Estimates for ideal, clean interfaces

hexagonal Ru (101̄0) on top of tetragonal Tb₂O₂Te (101); ML-predicted r2SCAN+rVV10 (remark: this method failed a lab check: work of separation); work of separation: 1.86 J/m²
tetragonal FeNi (001) on top of rhombohedral ZnSnO₃ (112̄0); ML-predicted r2SCAN+rVV10 (remark: this method failed a lab check: work of separation); work of separation: 3.17 J/m²
tetragonal Sn (100) on top of tetragonal MnO₂ (110); ML-predicted r2SCAN+rVV10 (remark: this method failed a lab check: work of separation); work of separation: 1.49 J/m²
monoclinic Pt₅Se₄ (001) on top of face-centered cubic Ag (110); ML-predicted r2SCAN+rVV10; work of separation: 1.46 J/m²
hexagonal Hf (101̄1) on top of tetragonal FePt (001); ML-predicted r2SCAN+rVV10; work of separation: 5.08 J/m²
orthorhombic RuB₂ (100) on top of β-Co (100); ML-predicted r2SCAN+rVV10; work of separation: 4.02 J/m²
cubic Laves phase ZrW₂ (110) on top of cubic Si (110); ML-predicted r2SCAN+rVV10 (remark: this method failed a lab check: work of separation); work of separation: 4.73 J/m²
F-43m GaP(110) on P42/mnm MnF2(110); ML-predicted r2SCAN+rVV10; work of separation: 0.67 J/m²
cubic VN (100) on top of hexagonal HfB₂ (112̄0); ML-predicted r2SCAN+rVV10; work of separation: 3.07 J/m²
orthorhombic Hf₃AlN (010) on top of cubic SrPd₂ (110); ML-predicted r2SCAN+rVV10; work of separation: 3.83 J/m²
Cmcm TaB(010) on F-43m GaN(100); ML-predicted r2SCAN+rVV10 (remark: this method failed a lab check: work of separation); work of separation: 5.75 J/m²
Fd-3m La2Sn2O7(100) on P4/nmm BiOF(001); ML-predicted r2SCAN+rVV10; work of separation: 0.84 J/m²
tetragonal NbRu (101) on top of cubic Co₂MnSi (111); ML-predicted r2SCAN+rVV10; work of separation: 4.51 J/m²
defect chalcopyrite ZnIn₂Te₄ (100) on top of hexagonal GdInO₃ (101̄0); ML-predicted r2SCAN+rVV10; work of separation: 0.82 J/m²
MAX-phase Ti₂GaN (0001) on top of hexagonal Pt₂B (101̄0); ML-predicted r2SCAN+rVV10; work of separation: 5.64 J/m²
L12 NbRh₃ (111) on top of TiO₂ (101) (P4₂/mnm); ML-predicted r2SCAN+rVV10 (remark: this method failed a lab check: work of separation); work of separation: 2.23 J/m²
cubic LaH₂ (111) on top of monoclinic YTaO₄ (010); ML-predicted r2SCAN+rVV10 (remark: this method failed a lab check: work of separation); work of separation: 1.25 J/m²
tetragonal HfH₂ (101) on top of orthorhombic AlGaN₂ (100) [wurtzite (11-20)]; ML-predicted r2SCAN+rVV10 (remark: this method failed a lab check: work of separation); work of separation: 1.97 J/m²
fcc Cu (100) on top of cubic MgAg (100); ML-predicted r2SCAN+rVV10; work of separation: 2.3 J/m²
Be(0001) on KTaO3(110) (cubic perovskite structure); ML-predicted r2SCAN+rVV10 (remark: this method failed a lab check: a work of adhesion's change between two substrates); work of separation: 0.97 J/m²
rhombohedral Ni₃Se₂ (011̄2) on top of cubic Laves phase YPt₂ (100); ML-predicted r2SCAN+rVV10; work of separation: 2.48 J/m²
Pm-3m NiAl(110) on Pnma NiGe(101); ML-predicted r2SCAN+rVV10; work of separation: 2.97 J/m²
β-TeO₃ (101̄1) on top of trigonal CaSb₂O₆ (112̄0); ML-predicted r2SCAN+rVV10; work of separation: 1.99 J/m²
orthorhombic Bi₂GeO₅ (100) on top of loellingite FeAs₂ (010); ML-predicted r2SCAN+rVV10; work of separation: 1.13 J/m²
orthorhombic SrCaGe (001) on top of orthorhombic AlGaN₂ (100) [wurtzite (11-20)]; ML-predicted r2SCAN+rVV10; work of separation: 1.19 J/m²
body-centered cubic Nb (110) on top of rhombohedral Ba₃As₂O₈ (011̄2); ML-predicted r2SCAN+rVV10 (remark: this method failed a lab check: work of separation); work of separation: 1.09 J/m²
Pm-3m ZrIr3(110) on Im-3m Cs(110); ML-predicted r2SCAN+rVV10; work of separation: 1.25 J/m²
tetragonal MoB (001) on top of tetragonal BaTe₂ (101); ML-predicted r2SCAN+rVV10 (remark: this method failed a lab check: work of separation); work of separation: 1.53 J/m²
OsB₂ (210) with a Pd (001) overlayer; ML-predicted r2SCAN+rVV10 (remark: this method has passed no lab check, and failed one on pairs that react); work of separation: 3.74 J/m²
cubic ZrRu (100) on top of C11b TaNi₂ (112); ML-predicted r2SCAN+rVV10; work of separation: 5.97 J/m²
V₂O₅ (001) with a K (110) overlayer; ML-predicted r2SCAN+rVV10 (remark: this method failed a lab check: a work of adhesion's change between two substrates); work of separation: 1.8 J/m²
orthorhombic Cu₂GeTe₃ (121) on top of cubic K₂Se (111); ML-predicted r2SCAN+rVV10 (remark: this method failed a lab check: work of separation); work of separation: 0.47 J/m²